ML-DFT-r2SCAN predicts that Sr2CaC6O6N6 (space group P-3m1) has a shear modulus of elasticity of 26.6 GPa.